1. Be2 C6 Sc3 Zr1 (space group C2/m): ML-r2SCAN meta-GGA interband ε2 (2 eV) 10
2. In8 Pt15 Sn4 Ta3 (space group P6mm): ML-r2SCAN meta-GGA interband ε2 (2 eV) 20
3. Bi1 F2 La1 S2 (space group P4mm): ML-r2SCAN meta-GGA elastic constant (C12) 65 GPa
4. Sc1 Sr1 Zn3 (space group P-6m2): ML-r2SCAN meta-GGA interband ε2 (0.5 eV) 62
5. Sr4BrSbO (space group P42nm): ML-r2SCAN meta-GGA cohesive energy 3.8 eV/atom
6. O6 Sc1 Ta1 Zn2 (space group R3): ML-r2SCAN+U hole mass (in the ab plane) 2.3 m_e
7. EuMg17Ga3Si3 (space group P4/mmm): ML-r2SCAN meta-GGA absorption of a small sphere in water (400 to 700 nm) 10 μm²/μm³
8. manganese thiogallate (space group R-3): ML-r2SCAN+rVV10 and r2SCAN electron polaron mass 0.7 m_e